Ag2HgSiS4 in Pmn21, orthorhombic | ML-HSE06, on the structure from r2SCAN | electronic permittivity in HSE06 6.04
lead hydroxyiodide in Pnma, orthorhombic | ML-HSE06 | electronic permittivity 5.13
MgFeO(BO3) in Pnma | ML-HSE06 | electronic permittivity 3.71
RbTlSO4 in Cmcm | ML-HSE06 | electronic permittivity 2.77